Estimates, from a fitted model

ZnGa$_{10}$O$_{16}$ has an ML-estimated elastic constant C11 that is 290 gigapascals.
GaGdPt has an ML-estimated elastic constant C11 that is 184 gigapascals.
Pb$_{3}$S$_{4}$ has an ML-estimated elastic constant C11 that is 33.3 gigapascals.
O0.0053V0.9947 has an ML-estimated elastic constant C11 that is 229 gigapascals.